Surrogate-model predictions

Compound	Functional	Remark	Result
Cmcm TaB(010) on Fm-3m Co2FeAl(110)	ML-r2SCAN+rVV10	-	work of interfacial separation 4.87 J/m2
Pt2Si (112) covered by FePd (101)	ML-r2SCAN+rVV10	-	work of interfacial separation 3.06 J/m2
CuAu (101) in contact with ZrO2 (210) (polar orthorhombic hafnia type)	ML-r2SCAN+rVV10	this method failed a lab check: a work of adhesion's change between two substrates	work of separation (WoS) 0.84 J/m2
SrMoO4 (001) covered by Si3Ge (110) [diamond structure (100)]	ML-r2SCAN+rVV10	-	work of interfacial separation 1.38 J/m2